Within ML-r2SCAN+rVV10 with HSE06 band edges, Fm-3m YSe(100) on F-43m InP(100), fit 2 (remark: this method failed a lab check) is found to have an n-type SBH of 0.08 eV.